Machine-learning estimates, not calculations

compound  space group  system  theory  remark  result
bixbyite In2O3  -  Y in place of one In atom beside Be in place of one In atom  ML-HSE06  -  energy gain upon Be_In(-1) + Y_In(0) → Be_In–Y_In(-1) 0.19 eV
tetragonal SrTiO3  -  Ga on Ti's site next to Zr on Ti's site  surrogate HSE06  shallow levels aren't counted  transition level above valence band (+1/-1) 0.43 eV
ZnSe  -  As_i, q = 0, zinc-blende  ML-estimated HSE06  -  migration barrier 0.56 eV
silicon  -  Co interstitial next to an interstitial Li atom  ML-predicted HSE06  -  reaction energy gain for Co_i(0) + Li_i(+1) + e⁻ → Co_i–Li_i(0) 0.27 eV
polar orthorhombic HfO2  -  Sn on the Hf site next to a Fe atom at an interstitial site  surrogate HSE06  shallow levels aren't counted  +2/+1 thermodynamic level below the CBM 3.37 eV
A-La2O3  -  interstitial C atom directly beside an interstitial Na atom  ML-estimated HSE06  shallow levels aren't counted  +3/+1 thermodynamic level below the CBM 2.45 eV
monoclinic ZrO2  -  substitutional Ca on the Zr sublattice next to an O interstitial  surrogate HSE06  shallow levels aren't counted  +1/0 thermodynamic level (from VBM) 0.84 eV
zinc-blende AlAs  F-43m  In in place of one Al atom beside Cu substituting for Al  ML-predicted HSE06  shallow levels aren't counted  ε(-1/-2) above the valence band maximum 0.99 eV
w-AlN  -  nearest-neighbor pair of substitutional sodium on the aluminum sublattice and a Na_Al substitution  estimated HSE06  shallow levels aren't counted  ε(-3/-4) − E_V 3.07 eV
Hf0.5Zr0.5O2 in hafnia's polar orthorhombic form, with Hf and Zr in alternate (001) planes  -  Hf_i-Li_i pair  surrogate HSE06  shallow levels aren't counted  -1/-3 level, VBM-referenced 5.37 eV
SiC  P63mc  Be migration by the interstitial mechanism, 4H, charge 0  ML-r2SCAN  -  hopping barrier for long-range diffusion 1.74 eV
α-Al2O3  #167  vanadium at an interstitial site complexed with a zirconium-on-aluminum substitution  surrogate DFT-HSE06  shallow levels aren't counted  transition level ε(+1/0) measured from the VBM 5.85 eV
cubic diamond (C)  -  boron atom occupying a carbon site paired with a Co_i interstitial  estimated HSE06  -  binding energy with the Fermi level at mid-gap 1.43 eV
wurtzite ZnO  P63mc  complex of arsenic in place of one zinc atom and interstitial hydrogen  estimated HSE06  -  binding energy of the +4 complex -1.34 eV
HfSiO4  I41/amd  complex of Al replacing a Hf atom and Cu in place of one Hf atom  surrogate HSE06  -  binding energy for Al_Hf(0) + Cu_Hf(0) → Al_Hf–Cu_Hf(0) 1.04 eV
beta-Ga2O3  C2/m  Br-on-O substitution immediately neighbouring the Li interstitial  ML-estimated HSE06  -  binding energy (Fermi level at the conduction band's bottom) -0.32 eV